Task: estimate the ML-r2SCAN+rVV10 result for TmTi<sub>3</sub>Nb<sub>6</sub>S<sub>2</sub> (No. 164).
Answer: bulk modulus 138 GPa

Q: What does ML-r²SCAN give for the (10-17) surface of Rh6Al7 (R-3m)?
A: The surface energy is 1.8 J/m².